1. KBrS2·3H2O (P-1, No. 2): ML-r²SCAN+rVV10 mean electron mass 0.70 electron masses
2. melt-quenched amorphous C18H52Si30 (2.169 g/cm3): ML-DFT-r2SCAN (remark: a learned potential made the glass) static dielectric constant 7.7
3. Hf2PbN (P2/m, No. 10): ML-DFT-r2SCAN resistivity at 300 K 23.2 μΩ cm
4. Mn5RuGe2 (I4/mcm, No. 140): ML-DFT-r2SCAN shear modulus 57 GPa
5. AgAsSO6 (P312): ML-DFT-r2SCAN bulk modulus 105 GPa
6. GaF3(10-14) covered by 4H SiC(10-10): ML-r²SCAN+rVV10 (remark: this method failed a lab check) work of separation 2.12 J/m²
7. Al0.5625Ga0.4375As0.5625P0.4375/GaAs heterojunction, (001) orientation, at the in-plane lattice constant of Al0.9375Ga0.0625As: ML-HSE06 + SOC (remark: this method failed a lab check) electron barrier from the first layer into the second -0.12 eV
8. MgAgO4 (P2/c): ML-PBEsol+U (remark: without LO-TO splitting) top optical phonon 892 cm⁻¹
9. Ba7Si20SnO36 (Immm, No. 71): ML-DFT-r2SCAN energy of formation -2.84 eV per atom
10. Dy3CuGeSe7 (P6_3, No. 173), F_Se defect, at the defect's most favorable μ limit: ML-r²SCAN with HSE06 band edges (remark: further charges may be stable) formation energy with Fermi level in mid gap 1.60 eV
11. CoCu2GeAs3 (C2/m), Co migration by the interstitial mechanism, path: the easiest: ML-r²SCAN+rVV10 on a learned potential's paths migration barrier 0.97 eV
12. ScGa3O6 (R3, No. 146), (11-23) surface plane, from the bulk band edges: ML-DFT-r2SCAN ionization potential 7.45 eV
13. GaTc2O5 (P-1, No. 2), (01-1) surface plane, from the bulk band edges: ML-DFT-r2SCAN ionization potential 5.39 eV
14. NiMnSb(110)/monoclinic HfZrO4(001) [ferroelectric hafnia (100)] interface: ML-r²SCAN+rVV10 with HSE06 band edges (remark: this method failed a lab check) electron barrier 1.66 eV
15. In5BeS4 (I4/m, No. 87), (310) surface plane: ML-DFT-r2SCAN work function 4.25 eV
16. Ge2As3PS12 (P2_1, No. 4): ML-r²SCAN+rVV10, without spin-orbit coupling, averaged at 300 K, over all directions mean hole mass 2.82 mₑ
17. BaCu3Si2 (P6/mmm, No. 191), (10-10) surface plane: ML-DFT-r2SCAN surface energy 0.62 J/m²
18. CsTaAs2 (I-42d), (102) surface: ML-DFT-r2SCAN ionization potential 3.65 eV
19. NaBa3RuS6 (R-3c, No. 167), vacancy-mediated Na self-diffusion, ion charge: 1, path: the easiest: ML-r²SCAN on a learned potential's paths migration barrier 0.96 eV
20. Sc4SiSe2S (P2/m), S migration by the vacancy mechanism, path: the easiest: ML-r²SCAN on a learned potential's paths migration barrier 3.12 eV
21. Ba3CuAg2Sn6S18 (P1): ML-DFT-r2SCAN plasma frequency 0.60 eV
22. Nb3Sn on top of GaSb(001): ML-DFT-r2SCAN interface energy 0.71 J/m²
23. Cu6NbVTe8 (P-42m, No. 111): ML-r²SCAN+rVV10 and HSE06 electronic permittivity 9.2
24. ZnSe1−xTex (x = 0.1875)/In0.0625Al0.9375As0.0625P0.9375 heterojunction, (001) orientation, at the in-plane lattice constant of GaAs: ML-HSE06 + SOC (remark: this method failed a lab check) hole barrier from the first layer into the second 0.24 eV
25. Na2YMgZn4 (P4/mbm, No. 127): ML-DFT-r2SCAN resistivity at 300 K 23.6 μΩ cm
26. Y2Si3NiRu3 (Cmmm): ML-DFT-r2SCAN shear modulus 95 GPa
27. Lu3Si5 on top of F-terminated diamond(111): ML-r²SCAN with HSE06 band edges (remark: this method failed a lab check) electron barrier 0.75 eV
28. CdGeAs2(100)/SrCO3(101) junction: ML-r²SCAN+rVV10 with HSE06 band edges valence offset (film less substrate) 3.17 eV
29. Ta7Mn (P4/n): ML-r²SCAN, quasi-harmonic to first order mean linear thermal expansion at 300 K by r2SCAN 6.4 10⁻⁶/K
30. BaLaGaPt (P-6, No. 174): ML-r²SCAN+rVV10 predicted band gap 0.00 eV
31. NaCaGeO3(OH) (P2_1, No. 4), V_H defect: ML-DD-RSH-CAM (remark: further charges may be stable) transition level above valence band (0/-1) 3.21 eV
32. Ca3Ge4 (P6_3/m, No. 176), Sb_Ge defect: ML-r²SCAN with HSE06 band edges (remark: further charges may be stable) transition level above valence band (0/-1) 0.71 eV